Task: estimate the ML-r²SCAN result for CuAu2TaSe4 [Cm].
Answer: estimated band gap 0.91 eV

Task: estimate the ML-r²SCAN result for Sr2Mg2Ga3CoRh4 [P-4m2].
Answer: estimated band gap 0.00 eV